Rough figures, taken from calculations and perturbed at random

## gallium mononitride (GaN), defect pair of a Sc-for-Ga substitution and an O-for-N substitution
approximate HSE06 hybrid DFT results
binding energy Eb (positive means attraction) for neutral defects: 0.52 eV

## HfZrO4 (Pc), La on Hf's site next to Y on Zr's site, an ordered alloy
approximate HSE06 hybrid DFT results
remark: the host may rearrange around La_Hf(+1)
binding energy Eb (positive means attraction) for (La_Hf-Y_Zr)⁰ formed from La_Hf⁺ + Y_Zr⁻: 0.69 eV